Within ML-r2SCAN+rVV10 with HSE06 band edges, the cubic TiCoSb(110)/rhombohedral GeSb$_{2}$Te$_{4}$(0001) heterojunction is found to have a valence offset (film less substrate) of -0.41 eV.
Within ML-r2SCAN+rVV10 with HSE06 band edges, the cubic CdSe(100)/orthorhombic perovskite BaTiO$_{3}$(100) heterojunction is found to have a valence offset (film less substrate) of 2.22 eV.
the cubic BAs(110)/rhombohedral La$_{2}$GeI$_{2}$(0001) heterojunction was studied in ML-r2SCAN+rVV10 with HSE06 band edges, where its valence offset (film less substrate) equals -0.14 eV.
the trigonal SrMg$_{2}$As$_{2}$(0001)/trigonal CaMg$_{2}$Sb$_{2}$(10-11) heterojunction was studied in ML-r2SCAN+rVV10 with HSE06 band edges, where its valence offset (film less substrate) equals -0.45 eV.
the orthorhombic Sb$_{2}$S$_{3}$(101)/cubic SiC$_{2}$N$_{4}$(110) heterojunction was studied in ML-r2SCAN+rVV10 with HSE06 band edges, where its valence offset (film less substrate) equals 1.26 eV.
the trigonal MgBr$_{2}$(0001)/trigonal Li$_{2}$ZrF$_{6}$(10-10) heterojunction was studied in ML-r2SCAN+rVV10 with HSE06 band edges, where its valence offset (film less substrate) equals 2.78 eV.
Within ML-r2SCAN+rVV10 with HSE06 band edges, the cubic MgAl$_{2}$O$_{4}$(100)/GaSe(0001) (P6$_{3}$/mmc) heterojunction is found to have a valence offset (film less substrate) of -3.30 eV.
Within ML-r2SCAN+rVV10 with HSE06 band edges, the cubic Si(111)/tetragonal CdSiAs$_{2}$(110) heterojunction is found to have a valence offset (film less substrate) of 0.23 eV.